According to ML-r²SCAN+rVV10, CuPb3Sb2Te2 [P-4m2] has a predicted bandgap energy of 0.00 eV.